Estimated by a model fitted to DFT

Bi2Ir2O7(111)/Sr3SnO(100) / surrogate r²SCAN+rVV10 / work of separation (WoS): 2.88 J/m2
C2/m NbAs2(001) on Fm-3m HfC(100) / surrogate r²SCAN+rVV10 / work of separation (WoS): 2.42 J/m2
MgCN2(01-12)/BaBr2(001) / surrogate r²SCAN+rVV10 / work of separation (WoS): 0.45 J/m2
P63/mmc Dy(10-10) on I4/mmm Sr2ZnN2(001) / surrogate r²SCAN+rVV10 (remark: this method failed a lab check: work of separation) / work of separation (WoS): 1.71 J/m2